Estimates, from a fitted model

Columns: ML-estimated work function [eV]; ML-estimated Debye temperature [K]; ML-estimated atomic volume Ω [Å³]; ML-estimated bulk modulus [gigapascals]
W0.85Nb0.15, 4.47 369 16.1 287
Ti0.8Zr0.2C0.96, 4.24 849 11.1 233
CuCON, 5.28 210 14.0 16.5
Se2I, 4.88 135 32 13.2
YSi1.503Au0.167, 3.86 408 19.8 98
NiBi2Se4, 5.00 174 24 43.0
La0.2Sr1.8MnO4 (I4/mmm), 4.32 479 13.1 131
CuSb2 (Cmce), 4.77 237 23 70
CuPbO2, 5.17 238 14.8 64
GdGa6, 3.99 284 19.3 68
Eu0.96Pr0.04 (P63/mmc), 2.51 120 47 12.2
TiH8Cs2F5, 3.66 207 14.1 14.6
P0.97Sb0.03, 4.51 310 20 24.7
Sn5O7 (P-3m1), 5.05 295 16.2 37.2
FI5Mn5Sr2, 3.59 163 30 26.9
RhB2, 5.00 593 8.9 260